amorphous Ni83Al17 oxide; ML-r²SCAN+rVV10 (remark: a learned potential made the glass); density: 5.16 g/cm³
amorphous In82Hf13Si3Ga2 oxide; ML-r²SCAN+rVV10 (remark: a learned potential made the glass); density: 7.11 g/cm³
a-Te0.41Se0.36Sn0.23; ML-r²SCAN+rVV10 (remark: a learned potential made the glass); density: 5.35 g/cm³
a-Sn0.9In0.07Zr0.03Ox; ML-r²SCAN+rVV10 (remark: a learned potential made the glass); density: 6.55 g/cm³
a-ZrTiOx (Zr:Ti = 86:14); ML-r²SCAN+rVV10 (remark: a learned potential made the glass); density: 5.33 g/cm³
Fe0.56B0.19Ta0.14Co0.11 amorphous alloy; ML-r²SCAN (remark: a learned potential made the glass); density: 9.57 g/cm³
amorphous Sb25Mg16Se59; ML-r²SCAN+rVV10 (remark: a learned potential made the glass); density: 4.81 g/cm³
a-La0.45Zr0.39Si0.16O1.78; ML-r²SCAN+rVV10 (remark: a learned potential made the glass); density: 5.46 g/cm³
amorphous Si26Ge20As3Se51; ML-r²SCAN+rVV10 (remark: a learned potential made the glass); density: 3.85 g/cm³
a-Si0.82Ge0.11Ba0.07Ox; ML-r²SCAN+rVV10 (remark: a learned potential made the glass); density: 2.67 g/cm³
amorphous zirconium oxynitride (ZrO1.31N0.46); ML-r²SCAN+rVV10 (remark: a learned potential made the glass); density: 5.57 g/cm³
a-Sc0.56Al0.23Hf0.21O1.6; ML-r²SCAN+rVV10 (remark: a learned potential made the glass); density: 5.12 g/cm³
a-Hf0.66Y0.23Al0.11O1.83; ML-r²SCAN+rVV10 (remark: a learned potential made the glass); density: 8.00 g/cm³
amorphous silicon barium aluminum oxynitride (Si0.83Ba0.09Al0.08O0.784N0.724); ML-r²SCAN+rVV10 (remark: a learned potential made the glass); density: 3.08 g/cm³
a-Pb0.48Sn0.31Zn0.21O1.31; ML-r²SCAN+rVV10 (remark: a learned potential made the glass); density: 7.35 g/cm³
amorphous aluminum strontium silicon lead oxynitride (Al0.45Sr0.3Si0.13Pb0.12O1.002N0.235); ML-r²SCAN+rVV10 (remark: a learned potential made the glass); density: 4.22 g/cm³
amorphous Ga56In27Sn17 oxide; ML-r²SCAN+rVV10 (remark: a learned potential made the glass); density: 6.02 g/cm³
amorphous Hf87B4P9; ML-r²SCAN (remark: a learned potential made the glass); density: 13.24 g/cm³
a-Si0.44Mg0.36B0.2O1.54; ML-r²SCAN+rVV10 (remark: a learned potential made the glass); density: 2.53 g/cm³
amorphous zinc oxynitride (ZnO0.214N0.524); ML-r²SCAN+rVV10 (remark: a learned potential made the glass); density: 5.37 g/cm³
amorphous Te12Ge15Se73; ML-r²SCAN+rVV10 (remark: a learned potential made the glass); density: 4.41 g/cm³
a-S0.46Sn0.41Al0.13; ML-r²SCAN+rVV10 (remark: a learned potential made the glass); density: 4.18 g/cm³
amorphous In38Sn27Al21Zr14 oxide; ML-r²SCAN+rVV10 (remark: a learned potential made the glass); density: 5.95 g/cm³
non-crystalline 56.1SiO2-25.9Ta2O5-18Al2O3 (mol%); ML-r²SCAN+rVV10 (remark: a learned potential made the glass); density: 4.46 g/cm³
a-La0.86Ta0.14Ox; ML-r²SCAN+rVV10 (remark: a learned potential made the glass); density: 6.59 g/cm³
a-AlBOx (Al:B = 87:13); ML-r²SCAN+rVV10 (remark: a learned potential made the glass); density: 3.05 g/cm³
amorphous Sb48Ga17Si5S30; ML-r²SCAN+rVV10 (remark: a learned potential made the glass); density: 4.83 g/cm³
a-Nb0.81Ga0.19Ox; ML-r²SCAN+rVV10 (remark: a learned potential made the glass); density: 4.24 g/cm³
a-Te0.88Se0.05Si0.04Ge0.03; ML-r²SCAN+rVV10 (remark: a learned potential made the glass); density: 5.49 g/cm³
a-Pb0.48Na0.3Bi0.22O0.96; ML-r²SCAN+rVV10 (remark: a learned potential made the glass); density: 7.28 g/cm³
a-Al0.43Pb0.28Si0.29O1.5; ML-r²SCAN+rVV10 (remark: a learned potential made the glass); density: 4.57 g/cm³
amorphous In11Se52S37; ML-r²SCAN+rVV10 (remark: a learned potential made the glass); density: 3.80 g/cm³